Rough figures, taken from calculations and perturbed at random.

Result for the junction between β-(InxGa1−x)2O3 (x = 0.125) and β-(AlxGa1−x)2O3 (x = 0.125), (010) orientation, at the in-plane lattice constant of β-Ga2O3, approximate dielectric-dependent hybrid + spin-orbit coupling level, electron barrier from the first layer into the second: 0.5 eV.
In approximate HSE06 + spin-orbit coupling, the electron barrier from the first layer into the second associated with the junction between CdTe and Zn0.3125Cd0.125Mg0.5625Te, (001) orientation, at the in-plane lattice constant of CdTe is about 0.83 eV.
Entry for the junction between SrHfxTi1−xO3 (x = 0.75) and CaZrO3, (001) orientation, at the in-plane lattice constant of KTaO3 (remark: this method failed a lab check: barrier for electrons): approximate dielectric-dependent hybrid + spin-orbit coupling electron barrier from the first layer into the second = 0.96 eV.
For the junction between InxAl1−xP (x = 0.5) and In0.0625Al0.9375As0.9375P0.0625, (110) orientation, at the in-plane lattice constant of GaAs, we find the approximate HSE06 + spin-orbit coupling electron barrier from the first layer into the second to be 0.0 eV.
Evaluating the electron barrier from the first layer into the second for the junction between GaAs1−xPx (x = 0.5625) and In0.25Al0.3125Ga0.4375P, (001) orientation, at the in-plane lattice constant of GaAs with approximate HSE06 + spin-orbit coupling gives about -0.44 eV.
For the electron barrier from the first layer into the second for the junction between InxAl1−xP (x = 0.3125) and In0.125Al0.875As0.4375P0.5625, (001) orientation, at the in-plane lattice constant of AlAs0.875P0.125, the approximate HSE06 + spin-orbit coupling value is about -0.08 eV.
The approximate HSE06 + spin-orbit coupling electron barrier from the first layer into the second for the junction between In0.875Ga0.125P0.4375Sb0.5625 and InP1−xSbx (x = 0.25), (001) orientation, at the in-plane lattice constant of GaSb is about -0.21 eV.
For the junction between InxAl1−xAs (x = 0.8125) and GaAs1−xSbx (x = 0.4375), (001) orientation, at the in-plane lattice constant of InP, approximate HSE06 + spin-orbit coupling gives the electron barrier from the first layer into the second as about 0.4 eV.
